Calculated results with some random noise added

Within approximate HSE06, substitutional nitrogen on the oxygen sublattice next to a vacancy on the oxygen site in α-Al2O3 (space group R-3c) is found to have a binding energy associated with N_O(-1) + v_O(+1) → N_O–v_O(0) of 0.78 eV.
The P_Si-N_i complex in 4H-SiC was studied in approximate HSE06, where its thermodynamic +2/+1 level above the valence band equals -0.16 eV.